Properties predicted by machine learning for known or invented materials.

melt-quenched amorphous Si43Ni22B22C13 (mass density 2.261 g cm⁻³)
functional: ML-r²SCAN
remark: a learned potential made the glass
static dielectric constant: 18.0